Estimates for ideal, clean interfaces

According to ML-r2SCAN+rVV10, KBr (110)/RbNdSe2 (10-14) has a work of separation of 0.32 J/m². At the ML-r2SCAN+rVV10 level, Hf (0001)/SrRuO3 (100) shows a work of separation of 4.61 J/m². At the ML-r2SCAN+rVV10 level, Cmcm CaTi2O4(001) on P4/mmm CoPt(001) shows a work of separation of 2.79 J/m². According to ML-r2SCAN+rVV10, Ti2AlC (0001)/Mg (10-10) has a work of separation of 2.75 J/m².